Estimated by a model fitted to DFT

{"compound": "monoclinic HfO2", "space_group": "P21/c, monoclinic", "system": "oxygen vacancy paired with a nitrogen-on-oxygen substitution", "method": "estimated HSE", "remark": "shallow levels aren't counted", "transition level below conduction band (+7/+6) [eV]": 5.48}
{"compound": "4H-SiC", "space_group": "P63mc, hexagonal", "system": "interstitial carbon paired with a calcium-on-carbon substitution", "method": "ML-estimated HSE", "binding energy (positive if they attract) (Ca_C(-2) + C_i(0) → Ca_C–C_i(-2)) [eV]": 1.43}
{"compound": "Si", "space_group": "Fd-3m", "system": "Ti migration by the interstitial mechanism, diamond-cubic, charge +2", "method": "surrogate r²SCAN", "migration barrier [eV]": 1.48}